Calculated results with some random noise added

Diffusion of the Y_Ga-V_Ga complex in zinc blende GaP (charge state -3) was studied in approximate DFT-HSE06, where its migration barrier in all three dimensions equals 2.64 eV.
Within approximate DFT-HSE06, the complex formed by Ta replacing W and P replacing Se in 2H-WSe2 is found to have an E_bind for P_Se′ + Ta_W′ → (P_Se-Ta_W)′′ (> 0 is attractive) of -0.34 eV.
The complex formed by an O-site vacancy and an O-site vacancy in m-HfO2 was studied in approximate DFT-HSE06, where its E_bind for Fermi level at the host's own trapped hole's level (> 0 is attractive) equals -0.65 eV.
Zr migration by the interstitial mechanism in CdTe [F-43m] (zinc-blende, charge +2, unpaired electrons: 2) was studied in approximate DFT-r2SCAN (remark: The search reached its limit of time before it had tried every likely hop, so a lower path is likelier than usual; If the spin changes on the way, to 0 unpaired electrons, the barrier in r2SCAN could be as low as 0.86 eV), where its migration barrier in all three dimensions equals 2.13 eV.